Surrogate-model predictions (not first-principles results).

Ca0.5Sr0.5HfO3/KTaO3 heterojunction (substrate: Sr0.5Pb0.5HfO3(001)) by an ML model of a dielectric-dependent hybrid + SOC (remark: this method failed a lab check) => CBM of KTaO3 relative to Sr0.5Ca0.5HfO3 -2.4 eV